# Learned estimates of DFT results for materials that may not exist

ML-r2SCAN with HSE06's shift gives amorphous Sb47Si11Se42 (remark: a learned potential made the glass; this method failed a lab check) an estimated Tauc gap of 0.72 eV.